* intermetallic Ti₅MnIn₂Ga₄ (#139): ML-DFT-r2SCAN mean interband ε2 from 800 to 2500 nm 34.0
* amorphous Y36Si36W18Ni10: ML-DFT-r2SCAN (remark: a learned potential made the glass) mean bond length 2.994 Å
* Sr₂CaSF₈ (#44): ML-r²SCAN + spin-orbit coupling r2SCAN gap with the coupling 4.01 eV
* CaZr(PaO₄)₂ (#119): ML-DFT-r2SCAN largest thickness coupling k2 0.11 %